Surrogate-model predictions for materials that may not exist:

formula & space group & case & theory & result \\
\hline
Mg$_{7}$Rh$_{2}$Sn$_{3}$ & Pmn2$_{1}$ & - & ML-r²SCAN & imaginary part of the interband dielectric function at 2 eV 22.1 \\
Sc3BiO7 & Cmcm & at 300 K & ML-r²SCAN & 90% quantile of the κ$_{L}$-weighted phonon frequency distribution 328 1/cm \\